Rough figures, taken from calculations and perturbed at random.

Approximate HSE06 migration barrier (within the (1 0 0) plane) for diffusion of interstitial Cu in ZrO2 (No. 14, monoclinic, 1+ charge state): about 1.5 eV.
Turning to V_Y-mediated Hf_Y diffusion in YOF (No. 166, rhombohedral, 2- charge state), the approximate r2SCAN migration barrier (within the (0 0 1) plane) amounts to about 3.3 eV.
The approximate HSE06 prediction for the migration barrier (along [0 1 0]) of diffusion of interstitial Sn in YF3 (No. 62, orthorhombic, 4+ charge state) is about 1.34 eV.
The migration barrier (in all three dimensions) for diffusion of interstitial In in AlAs (No. 216, zinc-blende, 1+ charge state), according to approximate HSE06, is 0.50 eV.
With exchange and correlation described by approximate r2SCAN, the migration barrier (in all three dimensions) for Ge migration by the vacancy mechanism in In2O3 (Ia-3, bixbyite, on In's site, paired with a vacancy of In, charge -2) is about 2.43 eV.
For Li migration by the interstitial mechanism in ZnO (P63mc, wurtzite, charge +1), the migration barrier (along [0 0 1]) expected from approximate HSE06 is about 0.4 eV.
The approximate HSE06 functional places the migration barrier (along [0 0 1]) for Ta migration by the interstitial mechanism in ZrSiO4 (I41/amd, zircon-type, charge +2, unpaired electrons: 1) at 0.23 eV.
The approximate r2SCAN data give the migration barrier (in all three dimensions) for diffusion of interstitial N in Cu2O (No. 224, cuprite, 1+ charge state, unpaired electrons: 2) as 1.2 eV.
We consider diffusion of interstitial As in Si3N4 (No. 176, β-phase, 1+ charge state), for which the approximate HSE06 migration barrier (along [0 0 1]) is 0.4 eV.
